crystal & theory & remark & valence offset (film less substrate) [eV] \\
\hline
rhombohedral IrF$_3$(10$\bar{1}$4)/cubic CsF(100) heterojunction & ML-r2SCAN+rVV10 with HSE06 band edges & - & 2.28 \\
rhombohedral Ba$_2$PCl(10$\bar{1}$4)/rhombohedral KErTe$_2$(10$\bar{1}$4) heterojunction & ML-r2SCAN+rVV10 with HSE06 band edges & 4f levels left out & -0.15 \\
tetragonal TeO$_2$(100)/cubic BaSnO$_3$(100) heterojunction & ML-r2SCAN+rVV10 with HSE06 band edges & - & 0.26 \\
C2/m Y2Si2O7(110) on Fm-3m Cs2TeBr6(111) & ML-r2SCAN+rVV10 with HSE06 band edges & - & -0.82 \\
Ba₃P₄(110)/Tl₂PtCl₆(111) interface & ML-r2SCAN+rVV10 with HSE06 band edges & - & 1.87 \\
P-3m1 CaI2(0001) on Pnnm OsSb2(010) & ML-r2SCAN+rVV10 with HSE06 band edges & - & -1.61 \\
cubic ZnSe(110)/orthorhombic YAlO$_3$(100) heterojunction, fit 2 & ML-r2SCAN+rVV10 with HSE06 band edges & - & 2.83 \\
cubic BaS(100)/rhombohedral BaTiO$_3$(11$\bar{2}$0) heterojunction & ML-r2SCAN+rVV10 with HSE06 band edges & - & 1.70 \\
Fm-3m CaF2(111) on Pnma SrHfO3(010) & ML-r2SCAN+rVV10 with HSE06 band edges & - & -2.97 \\
Fd-3m Ge(110) on Cmcm La3TaO7(110) & ML-r2SCAN+rVV10 with HSE06 band edges & - & 3.00 \\
orthorhombic perovskite GdGaO$_3$(100)/monoclinic ZrS$_3$(001) heterojunction & ML-r2SCAN+rVV10 with HSE06 band edges & 4f levels left out & -0.84 \\
cubic ZnAl$_2$O$_4$(110)/cubic PrN(100) heterojunction & ML-r2SCAN+rVV10 with HSE06 band edges & 4f levels left out & -3.43 \\
rhombohedral RbErS$_2$(0001)/zircon-type ThSiO$_4$(100) heterojunction & ML-r2SCAN+rVV10 with HSE06 band edges & 4f levels left out & 5.64 \\
tetragonal TlSe(100)/tetragonal SnO$_2$(101) heterojunction, fit 4 & ML-r2SCAN+rVV10 with HSE06 band edges & - & 2.61 \\
hexagonal BeO(0001)A/monoclinic In$_6$S$_7$(101) heterojunction & ML-r2SCAN+rVV10 with HSE06 band edges & - & -3.86 \\
Fd-3m Ge(110) on R-3c InF3(10-14) & ML-r2SCAN+rVV10 with HSE06 band edges & - & 5.59 \\
orthorhombic GeSe(001)/tetragonal Ga$_2$AsP(112) [zincblende (110)] heterojunction & ML-r2SCAN+rVV10 with HSE06 band edges & - & 0.04 \\
A-Nd$_2$O$_3$(0001)/tetragonal ThOTe(001) heterojunction & ML-r2SCAN+rVV10 with HSE06 band edges & 4f levels left out & -1.11 \\
Fm-3m BaF2(110) on Pnnm RuP2(010) & ML-r2SCAN+rVV10 with HSE06 band edges & - & -3.36 \\
hexagonal AgCoO$_2$(10$\bar{1}$0)/tetragonal Ga$_2$Te$_5$(121) heterojunction & ML-r2SCAN+rVV10 with HSE06 band edges & - & -1.08 \\
α-CaF$_2$(110)/B1 MgO(100) heterojunction & ML-r2SCAN+rVV10 with HSE06 band edges & - & -3.29 \\
PbFCl-type LaSF(101)/cubic ZrOS(100) heterojunction, fit 3 & ML-r2SCAN+rVV10 with HSE06 band edges & - & -0.19 \\
high-temperature BaGeO$_3$(001)/trigonal SrMg$_2$Bi$_2$(0001) heterojunction & ML-r2SCAN+rVV10 with HSE06 band edges & - & -4.90 \\
rhombohedral RbLaO$_2$(10$\bar{1}$4)/InSe(0001) (P6$_3$/mmc) heterojunction & ML-r2SCAN+rVV10 with HSE06 band edges & - & 0.49 \\
Pn-3m SiC2N4(110) on C2/c Nb2O5(100) & ML-r2SCAN+rVV10 with HSE06 band edges & - & 1.11 \\
rhombohedral Al$_4$C$_3$(0001)/cubic CsCl(110) heterojunction & ML-r2SCAN+rVV10 with HSE06 band edges & - & 3.13 \\
P-4m2 AlInP2(100) [zincblende (110)] on C2/c Nb2O5(100), fit 2 & ML-r2SCAN+rVV10 with HSE06 band edges & - & 2.91 \\
orthorhombic LaAsTe(001)/tetragonal LaOF(001) heterojunction, fit 2 & ML-r2SCAN+rVV10 with HSE06 band edges & - & 3.39 \\
cubic SrF$_2$(110)/cubic CaO(100) heterojunction & ML-r2SCAN+rVV10 with HSE06 band edges & - & -3.84 \\
orthorhombic BaCu$_2$S$_2$(001)/matlockite-type CaHBr(001) heterojunction, fit 2 & ML-r2SCAN+rVV10 with HSE06 band edges & - & 2.83 \\
Pnnm OsP2(101) on F-43m InP(110) & ML-r2SCAN+rVV10 with HSE06 band edges & - & 0.40 \\
cubic KZnF$_3$(110)/orthorhombic BiNbO$_4$(110) heterojunction & ML-r2SCAN+rVV10 with HSE06 band edges & - & -1.14 \\